Estimates from a network trained on simulations for possibly hypothetical materials

Q: What does ML-r²SCAN+rVV10 with HSE06 band edges give for P4/mbm Ta3B2(111) on F-43m AlSb(110), fit 2 (remark: this method failed a lab check)?
A: The electron barrier is 0.82 eV.

Q: What does ML-r2SCAN give for B5Sn2 [C2/m]?
A: The plasma frequency is 4.55 eV.